Compound, Space group, Theory, Plasma frequency ω_p [eV]
MgIrNi6, P4/mmm, ML-DFT (r2SCAN), 4.45
Ca4MgTiGa8Os6, #63, ML-DFT (r2SCAN), 2.62